{"formula": "K2Ba5PC6F27", "sg": "P1", "xc": "ML-HSE06", "static εr": 7}
{"formula": "GeAl4S8", "sg": "F-43m", "xc": "ML-r2SCAN+U and PBEsol+U", "static εr": 12}
{"formula": "NiPtO3", "sg": "C2/m", "xc": "ML-r2SCANh", "static εr": 9}
{"formula": "Hf2TiO6", "sg": "P42/mnm", "xc": "ML-HSE06", "static εr": 46}
{"formula": "CoMnSe2", "sg": "P-4m2", "xc": "ML-r2SCAN+U+rVV10 and HSE06", "static εr": 10}
{"formula": "K5Zn3Sb2MoO13", "sg": "P1", "xc": "ML-r2SCAN+U", "static εr": 12}
{"formula": "BaTiFe2Se2F19", "sg": "P21/c", "xc": "ML-r2SCAN+U and HSE06", "static εr": 8}
{"formula": "Ag2ZnIn2S5", "sg": "Cm", "xc": "ML-r2SCAN and r2SCAN+rVV10", "static εr": 10}
{"formula": "GeAsP3", "sg": "P212121", "xc": "ML-r2SCAN and r2SCAN+rVV10", "static εr": 11}
{"formula": "ScHfTaO6", "sg": "P42nm", "xc": "ML-r2SCAN+U, with HSE06's ε∞", "static εr": 29}
{"formula": "KCuZrSe3", "sg": "Cmcm", "xc": "ML-HSEsol", "static εr": 50}
{"formula": "PbZrO4", "sg": "Ama2", "xc": "ML-r2SCANh", "static εr": 25}